Estimates only: a machine-learned model predicted what each named method would give, and no value below is a calculation or measurement. Some random noise has been added.

Evaluating the best-site segregation energy (interface minus semiconductor interior) for substitutional Te at the plane of contact between VSi2 (CrSi2 type) and Ge(100) (remark: an idealized interface) with estimated DFT (r2SCAN) gives about -2.6 eV.
The dopant segregation energy (best interface site relative to the semiconductor interior, negative if the interface is preferred) that estimated DFT (r2SCAN) assigns to the ZrGe (FeB type)/SiGe(100) heterointerface hosting the F_i defect (remark: an idealized interface) is -1.3 eV.
Note on one C atom in place of a host Si atom sitting between the CaGe film and the Si(110) surface (remark: an idealized interface): dopant segregation energy (positive if the dopant prefers the semiconductor interior to every interface site) with estimated DFT (r2SCAN) is -0.4 eV.
Here the segregation energy (energy change on moving the dopant from inside the semiconductor to its most stable interface site) for the Ta_i defect at the junction of ErSi (CrB type) and SiGe(100) (remark: an idealized interface) is given by estimated DFT (r2SCAN) as -2.0 eV.
Method: estimated DFT (r2SCAN); property: interface segregation energy (lowest-energy interface site minus semiconductor bulk site); structure: the Co (hcp)/Si(100) heterointerface hosting the N_i defect (remark: an idealized interface); value: about -2.0 eV.
The entry for the S-on-Si substitution at the interface of Ca5Ge3 on Si(110) (remark: an idealized interface) records the estimated DFT (r2SCAN) segregation energy per atom (most stable interface position minus a position inside the semiconductor) as about -3.4 eV.
Question: For an extra S atom between lattice sites at the boundary between Ge(100) and a film of NiGe (remark: an idealized interface), what is the interfacial dopant segregation energy in estimated DFT (r2SCAN)? Answer: -0.8 eV.
The estimated DFT (r2SCAN) result for the best-site segregation energy of Zn occupying one Si site at the interface of HfIr3 (relaxed from COD 1522740) on Si(111) (remark: an idealized interface) is -2.0 eV.
Q: What is the estimated DFT (r2SCAN) segregation energy (minimum dopant energy over interface sites minus its energy within the semiconductor) for Au at an interstitial site at the interface of Si(111) with an overlayer of Er (remark: an idealized interface)? A: -3.7 eV.
In the case of V2H (relaxed from COD 2300580) on Si(100) with one F atom in an interstitial position at the interface (remark: an idealized interface), the segregation energy from estimated DFT (r2SCAN) is -1.4 eV.
The estimated DFT (r2SCAN) data give the segregation energy (minimum dopant energy over interface sites minus its energy within the semiconductor) for the ScRu (relaxed from COD 1523180)/Si(100) interface with substitutional Ga on the Si site (remark: an idealized interface) as about -0.9 eV.
Note that the estimated DFT (r2SCAN) interface segregation energy (lowest-energy interface site minus semiconductor bulk site) for an interface between HfSn (relaxed from COD 2310242) and Ge(100) containing substitutional Ga (remark: an idealized interface) is -0.4 eV.
Checked the estimated DFT (r2SCAN) energy of segregation (dopant at the optimal interface site minus dopant in the semiconductor) for the Ta5Si3 (relaxed from COD 1528331)/SiGe(100) interface with an extra H atom between lattice sites (remark: an idealized interface) and got about -1.4 eV.
The predicted solute segregation energy (energy with the dopant at its preferred interface site less that with it in the semiconductor) for the Li_i defect at the interface between HfGe2 and Si(100) (remark: an idealized interface), using estimated DFT (r2SCAN), is -0.4 eV.
Based on estimated DFT (r2SCAN), the dopant segregation energy for interstitial Ta at the TiAl3/Si(100) interface (remark: an idealized interface) is estimated at about -1.9 eV.
Q: What is the estimated DFT (r2SCAN) bulk-to-interface segregation energy for one C atom in an interstitial position at the Al/Si(111) interface (remark: an idealized interface)? A: -2.8 eV.
With exchange and correlation described by estimated DFT (r2SCAN), the minimum segregation energy (interface minus semiconductor interior, at the most favourable site) for interstitial S sitting between the NiSi2 film and the Ge(111) surface (remark: an idealized interface) is about -0.6 eV.
